Machine-learning estimates, not calculations

## hafnium oxide in Pca21, orthorhombic, W_Hf-W_Hf pair
estimated HSE06 results
pair binding energy (Fermi level in the middle of the gap, positive if bound): 0.26 eV

## monoclinic ZrO2 in P21/c, P on Zr's site next to interstitial F
ML-predicted HSE06 results
pair binding energy ((P_Zr–F_i)^-4 formed from P_Zr^-3 + F_i^-1, positive if bound): -0.05 eV

## SiC in P63mc, Ti migration by the vacancy mechanism, 4H, on Si's site, paired with a vacancy of Si, charge -2
estimated HSE06 results
migration barrier: 3.61 eV

## GaAs in F-43m, O migration by the interstitial mechanism, zinc-blende, charge -2
estimated r2SCAN results
migration barrier: 1.83 eV